| compound | symmetry | case | theory | change of net moment [μB] |
|---|---|---|---|---|
| Ti8N5 | R-3m | neutral N vacancy, N-rich limit | ML-r²SCAN | 0.01 |
| ordered Mg0.5Zn0.5Se0.5Te0.5 | Cc | neutral Se vacancy, Se-rich limit | ML-r²SCAN | 0.00 |
| MoCo3 | Pm-3m | neutral Mo vacancy, Mo-rich limit | ML-r²SCAN | 2.20 |
| Pb7SiTe8 | Fm-3m | neutral Pb vacancy, Pb-rich limit | ML-r²SCAN+rVV10 | 0.01 |
| Ti5Ge4 | P63/mcm | neutral Ge vacancy, Ge-rich | ML-r²SCAN | -0.01 |
| Sc | P63/mmc | neutral lattice vacancy, Sc-rich limit | ML-r²SCAN | -1.79 |
| In3Si4 | Pbam | neutral Si vacancy, Si-rich limit | ML-r²SCAN | 0.00 |
| SrLaAuGe | F-43m | neutral Ge vacancy, Ge-rich limit | ML-r²SCAN | 0.00 |